Learned estimates of DFT results for materials that may not exist (not calculations)

When a lanthanum monoselenide (100)/cubic carbon(111) Schottky contact, coincidence cell 2 is calculated with ML-r²SCAN+rVV10 with HSE06 band edges (remark: this method failed a lab check), the Schottky barrier to the conduction band is 3.99 eV.
We ran an ML model of the study of adsorption in HSE06 (starting from r²SCAN's structures) on a CaNi₂Cu(0001) slab in R-3m and found that its adsorption energy E_ads of OH calculated with the HSE06 hybrid functional is -1.73 eV.
When CoNb8Mo3O32 in P1 (at 300 K) is calculated with ML-DFT-r2SCAN, the phonon thermal conductivity of the isotopically pure crystal is 2.49 W/(m K).
When Imm2 Cu2SnTe3(010) on P-43n Ag3PO4(110) is calculated with ML-r²SCAN+rVV10 with HSE06 band edges (remark: this method failed a lab check), the Schottky barrier to the conduction band is 0.63 eV.
We ran ML-DFT-r2SCAN on scandium arsenide on cadmium telluride (110) and found that its specific interfacial energy is 0.43 J/m2.
We ran ML-DFT-HSE06 on Sr3ScAs3 in P21/c and found that its predicted VBM–CBM gap is 2.12 eV.
We ran ML-DFT-r2SCAN on Pd on GaAs(110) and found that its specific interfacial energy is -1.49 J/m2.
We ran ML-DFT-r2SCAN on Be2SnO4 in I-4 and found that its direction-averaged phonon thermal conductivity of the isotopically pure crystal at room temperature from the Boltzmann transport equation with r2SCAN is 24.1 W/(m K).